ML estimates for possibly hypothetical materials:

With ML-r2SCAN with hybrid band edges, we obtain for Sc0.7Ti0.3O1.65 in contact with 1L WS2 (remark: a learned potential made the glass; this method failed a lab check) a CBO (Sc0.7Ti0.3O1.65 relative to WS2) of 1.4 eV.
With ML-r2SCAN with hybrid band edges, we obtain for amorphous Sm0.9Ti0.1O1.55 on 4H-SiC (remark: a learned potential made the glass; this method failed a lab check; 4f levels left out) a CBO (Sm0.9Ti0.1O1.55 relative to 4H-SiC) of -0.1 eV.
With ML-r2SCAN with hybrid band edges, we obtain for Mg0.6La0.4O1.2 in contact with Si (remark: a learned potential made the glass; this method failed a lab check) a CBO (Mg0.6La0.4O1.2 relative to Si) of 1.7 eV.
With ML-r2SCAN with hybrid band edges, we obtain for N2O5 in contact with InGaAs2 (remark: a learned potential made the glass; this method failed a lab check) a CBO (N2O5 relative to InGaAs2) of 3.1 eV.
Calculations on amorphous Be0.6Ti0.4O1.4 on Ge with ML-r2SCAN with hybrid band edges (remark: a learned potential made the glass; this method failed a lab check) yield a CBO (Be0.6Ti0.4O1.4 relative to Ge) of 1.7 eV.
Calculations on Hf2Sm2O7 in contact with GaN with ML-r2SCAN with hybrid band edges (remark: a learned potential made the glass; this method failed a lab check; 4f levels left out) yield a CBO (Hf2Sm2O7 relative to GaN) of 1.7 eV.
With ML-r2SCAN with hybrid band edges, we obtain for Al0.6Si0.4O1.03N0.44 in contact with InGaAs2 (remark: a learned potential made the glass; this method failed a lab check) a CBO (Al0.6Si0.4O1.03N0.44 relative to InGaAs2) of 3.3 eV.
With ML-r2SCAN with hybrid band edges, we obtain for B0.7Sr0.3O1.35 in contact with InAs (remark: a learned potential made the glass; this method failed a lab check) a CBO (B0.7Sr0.3O1.35 relative to InAs) of 4.3 eV.
Calculations on Sc0.8Er0.2O1.5 in contact with 1L MoSe2 with ML-r2SCAN with hybrid band edges (remark: a learned potential made the glass; this method failed a lab check; 4f levels left out) yield a CBO (Sc0.8Er0.2O1.5 relative to MoSe2) of 2.6 eV.
With ML-r2SCAN with hybrid band edges, we obtain for Nd0.6Y0.4O1.5 in contact with 4H-SiC (remark: a learned potential made the glass; this method failed a lab check; 4f levels left out) a CBO (Nd0.6Y0.4O1.5 relative to 4H-SiC) of -0.2 eV.
With ML-r2SCAN with hybrid band edges, we obtain for Ta0.7Al0.3O2.2 in contact with SiGe (remark: a learned potential made the glass; this method failed a lab check) a CBO (Ta0.7Al0.3O2.2 relative to SiGe) of 1.2 eV.
With ML-r2SCAN with hybrid band edges, we obtain for Si2Tm2O7 in contact with GaN (remark: a learned potential made the glass; this method failed a lab check; 4f levels left out) a CBO (Si2Tm2O7 relative to GaN) of 2.8 eV.
Calculations on P0.8Y0.2O2.3 in contact with AlGaAs2 with ML-r2SCAN with hybrid band edges (remark: a learned potential made the glass; this method failed a lab check) yield a CBO (P0.8Y0.2O2.3 relative to AlGaAs2) of 3.2 eV.
With ML-r2SCAN with hybrid band edges, we obtain for B0.9Sc0.1O1.5 in contact with Si (remark: a learned potential made the glass; this method failed a lab check) a CBO (B0.9Sc0.1O1.5 relative to Si) of 3.3 eV.
Calculations on BN0.27O1.09 in contact with 4H-SiC with ML-r2SCAN with hybrid band edges (remark: a learned potential made the glass; this method failed a lab check) yield a CBO (B1O1.09N0.27 relative to 4H-SiC) of 3.5 eV.
Calculations on amorphous La0.6Hf0.4O1.7 on Ge7Sn with ML-r2SCAN with hybrid band edges (remark: a learned potential made the glass; this method failed a lab check) yield a CBO (La0.6Hf0.4O1.7 relative to Ge7Sn) of 3.3 eV.
With ML-r2SCAN with hybrid band edges, we obtain for Ta0.8Pr0.2O2.3 in contact with Si3Ge (remark: a learned potential made the glass; this method failed a lab check; 4f levels left out) a CBO (Ta0.8Pr0.2O2.3 relative to Si3Ge) of 1.1 eV.
Calculations on Al0.5Si0.5O0.7N0.7 in contact with Ge with ML-r2SCAN with hybrid band edges (remark: a learned potential made the glass; this method failed a lab check) yield a CBO (Al0.5Si0.5O0.7N0.7 relative to Ge) of 2.9 eV.
Calculations on amorphous Al0.8Nb0.2O1.7 on 4H-SiC with ML-r2SCAN with hybrid band edges (remark: a learned potential made the glass; this method failed a lab check) yield a CBO (Al0.8Nb0.2O1.7 relative to 4H-SiC) of 0.4 eV.
With ML-r2SCAN with hybrid band edges, we obtain for Ge0.8Sr0.2O1.8 in contact with GaAs (remark: a learned potential made the glass; this method failed a lab check) a CBO (Ge0.8Sr0.2O1.8 relative to GaAs) of 0.9 eV.
Calculations on Ta0.9Sc0.1O2.4 in contact with Si with ML-r2SCAN with hybrid band edges (remark: a learned potential made the glass; this method failed a lab check) yield a CBO (Ta0.9Sc0.1O2.4 relative to Si) of 0.7 eV.
Calculations on amorphous Hf0.8Sc0.2O1.38N0.35 on 4H-SiC with ML-r2SCAN with hybrid band edges (remark: a learned potential made the glass; this method failed a lab check) yield a CBO (Hf0.8Sc0.2O1.38N0.35 relative to 4H-SiC) of 0.3 eV.
Calculations on amorphous Y0.9La0.1O1.5 on AlGaAs2 with ML-r2SCAN with hybrid band edges, after melting in r2SCAN (remark: this method failed a lab check) yield a CBO (Y0.9La0.1O1.5 relative to AlGaAs2) of 1.1 eV.
With ML-r2SCAN with hybrid band edges, we obtain for BPr0.14O1.29 in contact with 4H-SiC (remark: a learned potential made the glass; this method failed a lab check; 4f levels left out) a CBO (B1O1.29Pr0.14 relative to 4H-SiC) of 2.7 eV.